Calculated results with some random noise added

We ran approximate HSE06 on the N-on-O substitution next to substitutional N on the O site in o-HfO2 (Pca21) (remark: N_O–N_O(+4) may not be converged) and found that its pair binding energy at total charge +4 is 2.52 eV.

We ran approximate HSE06 on Al substituting for Y paired with substitutional Al on the Y sublattice in C-type Y2O3 and found that its binding energy (positive if they attract) (Al_Y(-1) + Al_Y(0) → Al_Y–Al_Y(-1)) is 0.6 eV.

When a V_Te vacancy next to an extra, interstitial H atom in zinc-blende CdTe is calculated with approximate HSE06, the reaction energy gain for v_Te(0) + H_i(+1) → v_Te–H_i(+1) is 1.89 eV.

We ran approximate HSE06 on the 1NN complex of the Ga monovacancy with Li on the Zn sublattice in crystalline InGaZnO4, with Ga and Zn ordered in rows (remark: Li_Zn–v_Ga(-3) can rearrange into a lower defect; Li_Zn–v_Ga can rearrange into a lower defect; v_Ga(-2) can rearrange into a lower defect; v_Ga can rearrange into a lower defect) and found that its fixed-charge binding energy (q = -3) is -0.06 eV.

We ran approximate HSE06 on a nearest-neighbor pair of substitutional tellurium on the silicon sublattice and substitutional arsenic on the silicon sublattice in diamond cubic Si and found that its binding energy of the pair in charge state +2 is -0.36 eV.

When a Sn atom occupying an In site paired with Zr replacing an In atom in bixbyite In2O3 is calculated with approximate HSE06, the fixed-charge binding energy for Sn_In(+1) + Zr_In(+1) → Sn_In–Zr_In(+2) is -0.56 eV.

When a nearest-neighbor pair of a silicon vacancy and titanium on the hafnium site in hafnon, HfSiO4 is calculated with approximate HSE06 (remark: Ti_Hf–v_Si can rearrange into a lower defect; v_Si can rearrange into a lower defect), the fixed-charge binding energy for Ti_Hf(0) + v_Si(-3) → Ti_Hf–v_Si(-3) is 0.78 eV.

We ran approximate HSE06 on the C_O-C_O pair in α-Al2O3 (remark: a level of C_O–C_O may be missing) and found that its binding energy (attraction positive) for C_O(0) + C_O(+2) → C_O–C_O(+2) is 6.05 eV.